Cr4ZnS8 (#216) was studied in ML-DFT (r2SCAN), where its ε2 at 5 eV excluding the intraband (Drude) term equals 7.33.

Within ML-DFT (r2SCAN), Zn2TiU (#125) is found to have an ε2 at 5 eV excluding the intraband (Drude) term of 7.34.